- Ag3C6K2N6Na [P-31m]: ML-r²SCAN shifted to the HSE06 gap optical birefringence at 589 nm 0.13